These calculated values have been blurred a little, so none is exact

Calculations on C on interstitial sites [0] in MgO (rock-salt, unpaired electrons: 2) with approximate r2SCAN yield an activation energy for migration (in all three dimensions) of 3.36 eV.

Calculations on Mo-site Ti with an adjacent Mo vacancy in Mo (bcc) with approximate r2SCAN yield a migration energy (in all three dimensions) of 1.39 eV.

Calculations on Fe atom at an interstitial site in charge state +1 in Al2O3 (θ-phase, unpaired electrons: 3) with approximate r2SCAN yield a kinetic barrier to long-range diffusion (along [0 1 0]) of 0.1 eV.

Calculations on the interstitial P atom, q = +5 in GeO2 in P3121 (α-quartz) with approximate r2SCAN yield a migration barrier (along [0 0 1]) of 1.79 eV.

With approximate r2SCAN, we obtain for S(i) [0] in GaP in F-43m (zinc-blende) a rate-limiting migration barrier (in all three dimensions) of 0.89 eV.

Calculations on zinc migration by the interstitial mechanism in TiO2 in I41/amd (anatase, charge +2) with approximate r2SCAN yield a rate-limiting migration barrier (in all three dimensions) of 1 eV.

Calculations on interstitial Cl with charge +1 in zinc-blende ZnSe with approximate r2SCAN yield a long-range migration barrier (in all three dimensions) of 0.12 eV.

Calculations on Be_int(+2) in Y2O3 (bixbyite) with approximate HSE06 yield a migration barrier (in all three dimensions) of 1.93 eV.

Calculations on migration of interstitial Co in WS2 in P63/mmc (bulk 2H, charge +1, unpaired electrons: 2) with approximate HSE06 yield a migration barrier (within the (0 0 1) plane) of 0.3 eV.

Calculations on Zr_int carrying total charge +2 in LaAlO3 in R-3c (rhombohedral, unpaired electrons: 2) with approximate r2SCAN (remark: In HSE06 the form with 0 unpaired electrons is 0.20 eV lower, and its own barrier is 2.22 eV) yield a rate-limiting migration barrier (in all three dimensions) of 1.29 eV.

With approximate r2SCAN, we obtain for interstitial Cr diffusion in SnO2 in P42/mnm (rutile, charge +3, unpaired electrons: 3) (remark: By the program's test, r2SCAN's top is a crossing of two electronic states, and not a smooth saddle) a diffusion barrier (along [0 0 1]) of 1.8 eV.

Calculations on Nb-site In with an adjacent Nb vacancy in Nb in Im-3m (bcc) with approximate r2SCAN yield a migration barrier (in all three dimensions) of 0.7 eV.

With approximate r2SCAN, we obtain for Pt atom at an interstitial site [0] in 3C-SiC a diffusion barrier (in all three dimensions) of 2.39 eV.

Calculations on P atom at an interstitial site carrying total charge +5 in InGaZnO4 (ordered crystalline) with approximate HSE06 (remark: In r2SCAN a form with the displaced host atom further from the guest, or the host further rearranged, lies up to 0.3 eV below the lowest compact form) yield a migration enthalpy (along [0 1 0]) of 2.63 eV.

Calculations on Zn_int carrying total charge +2 in WSe2 (bulk 2H) with approximate HSE06 yield an activation energy for migration (within the (0 0 1) plane) of 0.35 eV.

With approximate r2SCAN, we obtain for mobile interstitial F in Al (fcc) a hopping barrier for long-range diffusion (in all three dimensions) of 1.26 eV.

Calculations on Ga_i in the +1 charge state in SiGe (ordered zinc-blende) with approximate r2SCAN yield a migration barrier (in all three dimensions) of 1.27 eV.

With approximate HSE06, we obtain for the interstitial S atom in charge state +2 in Ga2O3 (β-phase) a kinetic barrier to long-range diffusion (along [0 1 0]) of 0.3 eV.

With approximate r2SCAN, we obtain for diffusing Pt interstitials carrying total charge +2 in BeO in P63mc (wurtzite) a migration barrier (in all three dimensions) of 1.3 eV.

With approximate r2SCAN, we obtain for the +2 state of interstitial S in Y3Al5O12 in Ia-3d (garnet) a migration barrier (in all three dimensions) of 1.33 eV.

With approximate HSE06, we obtain for diffusing Au interstitials [+3] in bixbyite In2O3 a migration enthalpy (in all three dimensions) of 1.81 eV.

With approximate r2SCAN, we obtain for interstitial Zr atoms in the +1 charge state in Si in Fd-3m (diamond-cubic, unpaired electrons: 3) (remark: If the spin changes on the way, to 1 unpaired electrons, the barrier in r2SCAN could be as low as 2.15 eV; If the spin changes on the way, to 1 unpaired electrons, the barrier in HSE06 could be as low as 2.20 eV) an activation energy for migration (in all three dimensions) of 2.52 eV.

With approximate r2SCAN, we obtain for Ti in interstitial configuration [+2] in BN in P63/mmc (hexagonal, unpaired electrons: 2) a migration barrier (within the (0 0 1) plane) of 1.33 eV.

With approximate HSE06, we obtain for the Ge interstitial [+2] in Si2N2O in Cmc21 (orthorhombic) a hopping barrier for long-range diffusion (along [0 0 1]) of 0.71 eV.